# Predictions of a model fitted to DFT

Within ML-HSE, (H₃O)₂MgZr₂(SO₄)₆·2H₂O (P1) is found to have a predicted band-gap energy of 5.65 eV.

ZrTi15O32 (P-4m2) was studied in ML-HSE, where its predicted band-gap energy equals 3.68 eV.

Ga₄Zn₇Cd₃Se₁₅ (P1) was studied in ML-DD-r2SCANH with spin-orbit coupling, where its predicted band-gap energy equals 2.19 eV.

Within ML-HSE, AgCa₃Al₄(HPO₄)₄(PO₄)₄·8H₂O (P1) is found to have a predicted band-gap energy of 2.48 eV.

C₈H₈ClNO₄Se (P1̄) was studied in ML-HSE, where its predicted band-gap energy equals 3.89 eV.

Within ML-GW (G₀W₀@r2SCAN), ZrNI (Pccm) is found to have a predicted band-gap energy of 2.48 eV.

Within ML-GW (G₀W₀@r2SCAN), Cs6PoTe7Pt3Pb2 (P-1) is found to have a predicted band-gap energy of 1.46 eV.

Within ML-HSE, P₇FeSb₂₄S₄₈ (P1) is found to have a predicted band-gap energy of 1.44 eV.